Surrogate-model predictions

We ran surrogate HSE06 on the Si_Hf-O_i complex in HfZrO4 in Pc (an ordered alloy) and found that its fixed-charge binding energy for Si_Hf(0) + O_i(0) → Si_Hf–O_i(0) is 0.92 eV.
When Al on La's site next to Fe on La's site in hexagonal La2O3 in P-3m1 is calculated with ML-predicted HSE06, the pair binding energy at total charge +1 is 0.28 eV.
We ran ML-predicted HSE06 on the nearest-neighbour pair of a single C atom replacing O and an extra O atom between lattice sites in α-quartz SiO2 and found that its binding energy (attraction positive) for C_O(-2) + O_i(-2) → C_O–O_i(-4) is -2.24 eV.
We ran surrogate HSE06 hybrid DFT on a substitutional sulfur dopant neighboring a substitutional vanadium dopant in diamond-cubic germanium in Fd-3m and found that its pairing energy for neutral pair from neutral constituents (positive if bound) is 1.63 eV.
When an O substitutional on N paired with a vanadium interstitial defect in alpha-gallium(III) nitride is calculated with ML-predicted HSE06, the binding energy of the complex (E_F at midgap, energy released on pairing) is -0.96 eV.
We ran ML-predicted HSE06 on the first-neighbour pair formed by Zr substituting for Si and substitutional Ag on the Si site in beta-Si3N4 in P63/m and found that its binding energy of the -1 complex is 0.49 eV.
When a complex of Zr replacing an Al atom and a Na_i interstitial in wurtzite AlN in P63mc is calculated with ML-predicted HSE06, the binding energy associated with Zr_Al(0) + Na_i(+1) → Zr_Al–Na_i(+1) is 0.37 eV.
We ran estimated HSE06 on substitutional P on the O sublattice beside F on the O site in θ-Al2O3 and found that its complex binding energy with E_F at the valence band's top is -1.44 eV.
We ran ML-estimated HSE06 on Mg on Ga's site next to interstitial Na in zinc-blende GaP and found that its Fermi-level-dependent binding energy at the valence band's top is 0.48 eV.
When C on S's site next to interstitial Fe in 2H-WS2 in P63/mmc is calculated with ML-HSE06, the pair binding energy at total charge 0 is 1.98 eV.
We ran ML-predicted HSE06 on a complex of a vacancy on the indium site and a lithium atom at an interstitial site in bixbyite In2O3 and found that its binding energy (positive if they attract) (Fermi level at the conduction band's bottom) is 2.63 eV.
We ran estimated HSE06 on aluminum replacing a gallium atom paired with a manganese atom at an interstitial site in zinc-blende GaAs and found that its binding energy with the Fermi level at the conduction band's bottom is 0.11 eV.
We ran ML-HSE06 on the nearest-neighbour configuration of the O interstitial and one Mg atom in place of a host In atom in crystalline InGaZnO4, with Ga and Zn ordered in rows and found that its energy released by the reaction Mg_In(-1) + O_i(0) → Mg_In–O_i(-1) is 0.35 eV.
We ran ML-predicted HSE06 on interstitial Fe beside F substituting for C in 4H-SiC and found that its binding energy (attraction positive) for F_C(-1) + Fe_i(0) → F_C–Fe_i(-1) is 2.13 eV.
We ran ML-predicted HSE06 on a complex of substitutional Ta on the In site and an empty In lattice site at nearest-neighbour separation in CuAu-I ordered InGaAs2 in P-4m2 (an ordered alloy) and found that its binding energy in the neutral charge state is 1.61 eV.
We ran ML-estimated HSE06 on the Pd_Si-Sb_Si complex in diamond cubic Si and found that its neutral-state association energy is 0.85 eV.